Pd6AuSb (P4/mmm) by ML-DFT (r2SCAN) → plasma energy ħω_p 4.03 eV